Estimates, from a fitted model

# ML-estimated heat of formation [eV/atom]
Cu8GeTe6 is -0.14
Ca3Sn2O7 is -2.73
Hf0.92Pt0.01Se0.99 is -1.32
Mg2Mn is 0.03
B4CO4 [Cmc21] is -2.05
Nb2Ag is 0.10
Cd(AlH4)2 is 0.04
TiAg2S3 is -0.75
KBaIn2F9 is -3.17
ScI3 is -1.40
PdMg(TiO3)2 is -2.75
LaFCl2 [P63/mmc, no. 194] is -3.39
MnH4NS4 is -0.36
AlFe3C is -0.16
Cs2Se is -1.32
Al4In9As13 is -0.38
Cr2O [I41/amd, no. 141] is -1.09
Mn4O0.16N0.64 is -0.24
KFe3F10 is -2.65
K2Bi4O7 is -1.41
ZnBr is -0.95
AuFO is -0.51
Li6Zr3HgTe10 is -1.01
BaF7GdOSr2 is -4.14